Properties predicted by machine learning (not first-principles results):

ML-r²SCAN+rVV10 with HSE06 band edges run on Ag₂In₂SeS₃ (space group C2, monoclinic), interstitial fluorine atom (Fᵢ), in the growth environment that most promotes this defect (remark: further charges may be stable) finished: formation energy with Fermi level in mid gap = 0.9 eV
ML-r²SCAN with HSE06 band edges run on Ti3GeO8 (space group C222), Sb on Ge's site, in the growth that favours it most (remark: further charges may be stable) finished: formation energy with Fermi level in mid gap = -1.1 eV